ML-r2SCAN gives the mercury strontium oxide HgSr4O5 (space group C2/m, #12) a widest phonon gap of 0 cm-1.
ML-r2SCAN+rVV10 predicts that NbAl31Sb8As24 (space group R3m, #160) has a widest phonon gap of 52 cm-1.
ML-r2SCAN predicts that AgZn2(BO3)Br2 (space group P-1, #2) has an electron polaron binding of 79 meV.
ML-r2SCAN, of the electrons alone, at long wavelengths gives the titanium gallium oxide TiGaO4 (space group P1, #1) a refractive index of 2.19.